Surrogate-model predictions

- Pnma CaTiO3(001) on Pnma LaFeO3(100): ML-estimated r²SCAN+rVV10 separation work 2.76 J m⁻²
- Fm-3m VH2(111) on P63/m Si3N4(10-10): ML-estimated r²SCAN+rVV10 (remark: this method failed a lab check: work of separation) separation work 2.17 J m⁻²
- CdP<sub>2</sub> (010) with a HfSiS (001) overlayer: ML-estimated r²SCAN+rVV10 (remark: this method failed a lab check: work of separation) separation work 0.39 J m⁻²
- MgMoN<sub>2</sub> (0001) with a SrSn (010) overlayer: ML-estimated r²SCAN+rVV10 (remark: this method failed a lab check: work of separation) separation work 1.73 J m⁻²
- ε-TaN-structured TaN (10−11)/La (111) interface: ML-estimated r²SCAN+rVV10 (remark: this method has passed no lab check, and failed one on pairs that react) ideal work of separation (W<sub>sep</sub>) 2.97 J m⁻²
- Sr<sub>2</sub>Si (100) with an AlN (11-20) overlayer: ML-estimated r²SCAN+rVV10 separation work 0.95 J m⁻²
- NaMgAs (001) with a B<sub>6</sub>O (10-11) overlayer: ML-estimated r²SCAN+rVV10 separation work 0.85 J m⁻²
- Pm-3m RuAl(110) on Pbcn Mo2C(010): ML-estimated r²SCAN+rVV10 separation work 4.47 J m⁻²
- MgGeAs<sub>2</sub> (100) with a CaHI (001) overlayer: ML-estimated r²SCAN+rVV10 separation work 0.17 J m⁻²
- LaCd (100) with a ZrTe (11-20) overlayer: ML-estimated r²SCAN+rVV10 separation work 1.69 J m⁻²
- CaF<sub>2</sub> (110) with an AuSn (0001) overlayer: ML-estimated r²SCAN+rVV10 (remark: this method failed a lab check: work of separation) separation work 0.32 J m⁻²
- ScAl<sub>3</sub> (100) with a NbGe<sub>2</sub> (0001) overlayer: ML-estimated r²SCAN+rVV10 separation work 2.81 J m⁻²
- R-3c RhF3(01-12) on Pnma SrCaGe(001): ML-estimated r²SCAN+rVV10 separation work 2.89 J m⁻²
- SnO (001) with a Cs (100) overlayer: ML-estimated r²SCAN+rVV10 (remark: this method failed a lab check: work of separation) separation work 0.31 J m⁻²
- BaMg<sub>2</sub>P<sub>2</sub> (0001) with a Ba<sub>2</sub>Bi<sub>2</sub>O<sub>5</sub> (10-1) overlayer: ML-estimated r²SCAN+rVV10 separation work 0.98 J m⁻²
- perovskite CaSnO<sub>3</sub> (001) with a TbMg (100) overlayer: ML-estimated r²SCAN+rVV10 (remark: this method failed a lab check: work of separation) separation work 3.55 J m⁻²